ML estimates:

1. PrScO3(101) covered by ScAl3(110), fit 3: ML-r2SCAN+rVV10 with HSE06 band edges (remark: this method failed a lab check; 4f levels left out) n-SBH 1.9 eV